Neural-network predictions (not calculations).

With ML-r²SCAN, quasi-harmonic to first order, we obtain for Cu3Ac2Ge3Te3O21 [No. 2] an average linear CTE at 300 K (r2SCAN) of 5.4 ppm/°C.